{"formula": "cubic TiN (100)/tetragonal NbAs (001)", "xc": "ML-r²SCAN+rVV10", "contact potential [eV]": -1.23}
{"formula": "orthorhombic CaAg (001)/TiSi2 (111) (Fddd)", "xc": "ML-r²SCAN+rVV10", "contact potential [eV]": -1.38}